Surrogate-model predictions

When Pnma GeSe(100) on Fm-3m Ar(111) is calculated with ML-predicted r2SCAN+rVV10, the work of separation is 0.13 J/m².
We ran ML-predicted r2SCAN+rVV10 on a Cr$_{5}$B$_{3}$(001) (I4/mcm)/RbLaO$_{2}$(10$\bar{1}$4) (R$\bar{3}$m) stack (remark: this method failed a lab check: work of separation) and found that its work of separation is 1.2 J/m².
We ran ML-predicted r2SCAN+rVV10 on Pm-3m PdCu3(100) on Fm-3m HoS(100) and found that its work of separation is 2.04 J/m².
When a PdCoO$_{2}$(0001) (R$\bar{3}$m)/Bi$_{2}$O$_{2}$Se(101) (I4/mmm) stack is calculated with ML-predicted r2SCAN+rVV10 (remark: this method failed a lab check: work of separation), the work of separation is 2.25 J/m².